Compound; Space group; Method; Remark; Result
HfB2/GaN(0001) Schottky contact; -; ML-r2SCAN meta-GGA; -; interface energy per unit area -0.03 J/m²
amorphous cobalt-zirconium-silicon (84 at.% Co, 4 at.% Zr and 12 at.% Si); -; ML-r2SCAN meta-GGA; a learned potential made the glass; formation energy -0.03 eV atom⁻¹
amorphous Si26.4Sc9Ti2.3O45.5N16.8; -; ML-r2SCAN meta-GGA; a learned potential made the glass; formation energy -2.53 eV atom⁻¹
triclinic GaCoIrSe3S; P-1, triclinic; ML-r2SCAN+rVV10; -; mean κ_lat at 300 K with no phonon–isotope scattering (r2SCAN phonon BTE) 8.9 W/(m K)
interface between Zn(0001) and baddeleyite-type HfO2(001); -; ML-r2SCAN+rVV10; this method failed a lab check; reversible work per unit area to separate the interface into two free surfaces 0.64 J/m²
MgS0.375Se0.625/Cd0.1875Mg0.8125S0.5625Se0.4375 heterostructure on InP(001); -; ML-HSE06 with spin–orbit coupling; this method failed a lab check; conduction band discontinuity ΔE_c (positive if higher in Cd0.1875Mg0.8125S0.5625Se0.4375) -0.31 eV
orthorhombic Mn6Ge2Si; Amm2, orthorhombic; ML-DFT (PBEsol); -; electrical resistivity at 300 K 85 μΩ-cm
amorphous germanium-tellurium (49 at.% Ge and 51 at.% Te); -; an ML model of a learned potential; -; specific mass 5.37 g/cm³